A fitted model's guesses (not first-principles results)

formula, functional, remark, electron barrier [eV]
Au3Cu/Si (100), ML-r²SCAN with HSE06 band edges, this method failed a lab check, 0.64